Surrogate-model predictions

* monoclinic HfO2 [P21/c], single N interstitial directly beside interstitial N: ML-predicted HSE06 binding energy evaluated at mid-gap 1.32 eV
* 3C-SiC [F-43m], Co-on-Si substitution next to Ag on the C sublattice: estimated HSE06 stabilization energy of the pair in Ag_C(+1) + Co_Si(+1) → Ag_C–Co_Si(+2) 1.42 eV
* corundum (Al2O3), complex of iron substituting for aluminum and a manganese interstitial: ML-estimated HSE06 binding energy of the neutral pair 2.68 eV
* diamond cubic Si, substitutional O on the Si sublattice beside substitutional Ge on the Si sublattice: ML-estimated HSE06 binding energy (positive if they attract) (between neutral defects) 0.45 eV